At the ML-HSE06 level, W4Hf9Se (P6_3/mmc) shows an estimated Eg of 0.00 eV. At the ML-r²SCAN with HSE06 band edges level, ScAg/β-Ga2O3 (100) (remark: this method failed a lab check) shows an electron Schottky barrier of 0.02 eV. At the ML model of a dielectric-dependent hybrid+SOC level, β-AlIn0.5Ga0.5O3/β-Al0.75Ga1.25O3 on β-Al0.5In0.5GaO3(001) (remark: this method failed a lab check) shows a hole barrier from the first layer into the second layer of -0.02 eV. According to ML-r²SCAN+U+rVV10, W2PuNaO8 (I-4) has an estimated Eg of 1.56 eV. According to ML-LDA, the (10-2) surface of La6Co2NiPd2 (C2) has a workfunction of 2.88 eV. According to ML-r²SCAN, amorphous SiO2/HfO2 with an oxide layer of 75% Sn and 25% Sm (remark: a learned potential made the glass; this method failed a lab check; the HfO2 is largely crystalline) has a ΔVt of -0.137 V. At the ML-r²SCAN level, a (111)-oriented surface of AuPdTaTi (P4mm) shows a workfunction of 4.15 eV. According to ML-r²SCAN, RhPtSn4 (Cmmm) has an incompressibility of 106 GPa.